About these data: all values are estimated by a machine-learned model of the named method and are neither calculated nor measured. Some random noise has been added.

Within surrogate DFT (r2SCAN), the segregation energy (dopant energy at the best interface site minus that inside the semiconductor) for one antimony atom in place of a host Ge atom at the SiO₂/Ge(001) interface (remark: an idealized interface; a learned potential made the glass) comes to about -0.1 eV.
Entry for a defect pair of an O vacancy and a F interstitial in ordered Hf0.5Zr0.5O2 (Pc, ordered alloy): surrogate hybrid DFT (HSE06) binding energy of the complex (positive means attraction) for neutral defects = 6.9 eV.
Our surrogate hybrid DFT (HSE06) estimate of the binding energy (positive if they attract) (between neutral defects) for an antimony atom occupying a germanium lattice site neighboring a palladium atom occupying a germanium lattice site in zincblende SiGe (atomically ordered alloy) is 1.4 eV.
Surrogate r²SCAN+rVV10 | the Cu(111)/Al-terminated Nb₂AlC(0001) (211 MAX structure) boundary decorated with 8.0 atoms of phosphorus per square nanometre (remark: this method has passed no lab check, and failed one on pairs that react) | film-substrate work of separation (including relaxation, with the impurity remaining on the surface where it is more stable) | 2.14 J m-2
The surrogate DFT (r2SCAN) result for the best-site segregation energy (interface minus semiconductor interior) of the Er₃Si₅/Ge(001) heterointerface hosting an extra zirconium atom between lattice sites (remark: an idealized interface) is -1.6 eV.
The relaxed film-substrate work of separation for a film of Cr(110) on Zr-terminated SrZrO₃(101) (orthorhombic perovskite structure) with 1.3e15 boron atoms per square centimetre at the interface (remark: this method failed a lab check: a work of adhesion's change between two substrates), according to surrogate r²SCAN+rVV10, is 2.4 J m-2.
According to surrogate DFT (r2SCAN), the interface segregation energy (lowest-energy interface site minus semiconductor bulk site) for gallium occupying one Si site at the Si(110) face beneath a layer of In (remark: an idealized interface) equals -0.6 eV.
Surrogate DFT (r2SCAN) dopant segregation energy (positive if the dopant prefers the semiconductor interior to every interface site) for vanadium at an interstitial site located at the Si(110)/ZrSi boundary (remark: an idealized interface): about -2.3 eV.
Surrogate hybrid DFT (HSE06) | Br on Ge's site next to Ca on Si's site in zinc-blende SiGe (F-43m, an ordered alloy) | association energy for neutral pair from neutral constituents (positive means attraction) | 3.2 eV
The surrogate hybrid DFT (HSE06) value of the E_bind (energy released on pairing) for neutral pair from neutral constituents for In on Ge's site next to Sc on Ge's site in zinc-blende SiGe (F-43m, an ordered alloy) is 0.5 eV.
Here the pair binding energy (neutral pair from neutral constituents, isolated defects minus complex) for the Ni_Si-Pt_Si associate in Si is given by surrogate hybrid DFT (HSE06) as about 0.4 eV.
The surrogate hybrid DFT (HSE06) prediction for the pair binding energy (energy released on pairing) for neutral pair from neutral constituents of the Sc_{Ce}–V_{O} pair in fluorite CeO₂ is 0.5 eV.
For reference, the surrogate hybrid DFT (HSE06) Eb for neutral defects (energy cost of separating the pair) for the nitrogen-silicon pair (Nᵢ–Si(Ge)) in Ge is 1.0 eV.
Entry for tellurium substituting for Si sitting between the YIn (relaxed from COD 1539397) film and the Si(111) surface (remark: an idealized interface): surrogate DFT (r2SCAN) segregation energy per dopant atom = -3.27 eV.
At the surrogate hybrid DFT (HSE06) level, the binding energy E_b (neutral defects, isolated defects minus complex) for a hafnium–lithium defect pair (Hf_Ge–Li_i) in diamond-cubic germanium (Fd-3m, No. 227) is 0.7 eV.
Density functional theory with surrogate hybrid DFT (HSE06) puts the pairing energy for neutral pair from neutral constituents (isolated defects minus complex) for Ba on Ti's site next to Ga on Ti's site in anatase TiO2 (I41/amd) at -0.2 eV.
Q: What is the surrogate hybrid DFT (HSE06) total cluster binding energy for a vacant site bordered by three Zn in substitutional positions in germanium (remark: all defects neutral)? A: 2.5 eV.
The surrogate DFT (r2SCAN) data give the segregation energy (negative when the best interface site is more stable than a site inside the semiconductor) for an extra platinum atom between lattice sites located at the Si(110)/PdGa (relaxed from COD 8103055) boundary (remark: an idealized interface) as about -2.25 eV.
